Estimates from a network trained on simulations for materials that may not exist (not first-principles results)

crystal & space group & theory & estimated bandgap energy [eV] \\
\hline
Tl2Sc3Te6 & C2/m & ML-DFT-r2SCAN & 0.00 \\
Ca2LaNbO6 & P-6m2 & ML-DFT-r2SCAN & 3.50 \\
Ti3AlSc & Cmcm & ML-DFT-r2SCAN & 0.00 \\
K3FeCu3O8 & C2/m, No. 12 & ML-r2SCAN+U & 0.60 \\
Ti4AuSiN2 & P-6m2, No. 187 & ML-DFT-r2SCAN & 0.00 \\
Pd5Te8Se2 & Cm & ML-r2SCAN+rVV10 & 0.00 \\
Pt10Ge7Ga3 & P2 & ML-DFT-r2SCAN & 0.00 \\
Ti3V2In3 & Immm, No. 71 & ML-DFT-r2SCAN & 0.00 \\
CsLiO & C2/m & ML-r2SCAN+rVV10 & 2.82 \\
Hf4CN3 & P6_3/mmc, No. 194 & ML-DFT-r2SCAN & 0.00 \\
BaIrGe2 & P2_12_12, No. 18 & ML-DFT-r2SCAN & 0.00 \\
Y2Co2Ni15 & R-3m & ML-DFT-r2SCAN & 0.00 \\